Approximate values from a learned model for materials that may not exist

ML-DFT-HSE06 run on RhInSr3O6 (space group R-3c, no. 167), C substituting for O (C_O) (remark: further charges may be stable) finished: ε(0/−1) − Ev = 2.01 eV
ML-DFT-HSE06 run on Nb2Se9 (space group P-1), Sn on Se's site (remark: further charges may be stable) finished: ε(0/−1) − Ev = 0.87 eV
ML-DFT-HSE06 run on chalcopyrite CdSiSb2, Mg substituting for Cd (Mg_Cd) (remark: further charges may be stable) finished: ε(0/−1) − Ev = 1.28 eV
ML-r2SCAN with HSE06 band edges run on tetragonal zinc orthotitanate, O self-interstitial (O_i) (remark: further charges may be stable) finished: ε(0/−1) − Ev = 2.56 eV
ML-DD-RSH-CAM run on Zn2SiO4 (zinc silicate) (space group Pnma, no. 62), Cu substituting for Zn (Cu_Zn) (remark: further charges may be stable) finished: ε(0/−1) − Ev = 5.60 eV
ML-r2SCAN+rVV10 with HSE06 band edges run on AgMg2InSe4 (space group I-42m), Ni on In's site (remark: further charges may be stable) finished: ε(0/−1) − Ev = 1.09 eV
ML-r2SCAN with HSE06 band edges run on ordered Al4Si1.5Ge1.5 (space group P31c, no. 159), Mg substituting for Al (Mg_Al) (remark: further charges may be stable) finished: ε(0/−1) − Ev = 0.02 eV
ML-DD-RSH-CAM run on alpha-spodumene (AlLiSi2O6), C substituting for O (C_O) (remark: further charges may be stable) finished: ε(0/−1) − Ev = 5.23 eV